# Properties predicted by machine learning for known or invented materials (not simulated directly)

compound & theory & remark & static dielectric constant ε$_0$ \\
\hline
a-Y$_2$O$_3$-TiO$_2$ (41.8 mol% Y$_2$O$_3$, balance TiO$_2$) & ML-r2SCAN meta-GGA & a learned potential made the glass & 22 \\
a-Se$_{74}$Sb$_{16}$Ge$_{10}$ & ML-r2SCAN meta-GGA & a learned potential made the glass & 14 \\
a-Sn$_{0.67}$P$_{0.33}$O$_{1.06}$N$_{0.74}$ & ML-r2SCAN meta-GGA & a learned potential made the glass & 19 \\
amorphous Ga29B34H37 at 2.004 g/cm³ & ML-r2SCAN meta-GGA & a learned potential made the glass & 13 \\
a-Te$_{68}$As$_{17}$Ge$_{15}$ & ML-r2SCAN meta-GGA & a learned potential made the glass & 26 \\
amorphous Zn57Fe43 oxide & ML-r2SCAN meta-GGA & a learned potential made the glass & 14 \\
a-Si$_{0.16}$C$_{0.44}$N$_{0.05}$H$_{0.35}$ (mass density 2.228 g cm⁻³) & ML-r2SCAN meta-GGA & a learned potential made the glass & 8 \\
amorphous B64H25C11 at 2.160 g/cm³ & ML-r2SCAN meta-GGA & a learned potential made the glass & 12 \\
a-Se$_{56}$Ge$_{30}$Si$_8$As$_6$ & ML-r2SCAN meta-GGA & a learned potential made the glass & 12 \\
amorphous Ti74Al26 oxynitride with 54% N & ML-r2SCAN meta-GGA & a learned potential made the glass & 28 \\
a-Al$_2$O$_3$-TiO$_2$-Ta$_2$O$_5$-HfO$_2$ (29.4 mol% Al$_2$O$_3$, 17.6 mol% Ta$_2$O$_5$ and 7.4 mol% HfO$_2$, balance TiO$_2$) & ML-r2SCAN meta-GGA & a learned potential made the glass & 16 \\
a-HfO$_2$-La$_2$O$_3$-SiO$_2$ (26.4 mol% SiO$_2$ and 14.9 mol% La$_2$O$_3$, balance HfO$_2$) & ML-r2SCAN meta-GGA & a learned potential made the glass & 16 \\
a-Al$_2$O$_3$-B$_2$O$_3$-La$_2$O$_3$-SiO$_2$ (25 mol% Al$_2$O$_3$, 25 mol% B$_2$O$_3$ and 22.4 mol% La$_2$O$_3$, balance SiO$_2$) & ML-r2SCAN meta-GGA & a learned potential made the glass & 10 \\
amorphous B$_2$O$_3$-doped SiO$_2$ (22 mol% B$_2$O$_3$) & ML-r2SCAN meta-GGA & a learned potential made the glass & 3.6 \\
a-Ge$_{0.15}$C$_{0.12}$N$_{0.13}$H$_{0.6}$ (mass density 2.166 g cm⁻³) & ML-r2SCAN meta-GGA & a learned potential made the glass & 7.0 \\
a-Nb$_2$O$_5$-TeO$_2$-SiO$_2$ (31.2 mol% TeO$_2$ and 27 mol% SiO$_2$, balance Nb$_2$O$_5$) & ML-r2SCAN meta-GGA & a learned potential made the glass & 18 \\
a-B$_2$O$_3$-MgO-ZrO$_2$ (25.4 mol% MgO and 15.9 mol% ZrO$_2$, balance B$_2$O$_3$) & ML-r2SCAN meta-GGA & a learned potential made the glass & 6.0 \\
amorphous Zr55Y25Hf15Ti5 oxide & ML-r2SCAN meta-GGA & a learned potential made the glass & 22 \\
amorphous Sn46Hf31Al23 oxide & ML-r2SCAN meta-GGA & a learned potential made the glass & 15 \\
a-Si$_{0.46}$Al$_{0.39}$Ga$_{0.15}$O$_{0.68}$N$_{0.7}$ & ML-r2SCAN meta-GGA & a learned potential made the glass & 9 \\
amorphous Ge26In12Se62 & ML-r2SCAN meta-GGA & a learned potential made the glass & 12 \\
amorphous Zr59Nb22La19 oxide & ML-r2SCAN meta-GGA & a learned potential made the glass & 24 \\
amorphous Al53Si34Y13 oxynitride with 49% N & ML-r2SCAN meta-GGA & a learned potential made the glass & 10 \\
amorphous Ge13Sb12Se36S39 & ML-r2SCAN meta-GGA & a learned potential made the glass & 10 \\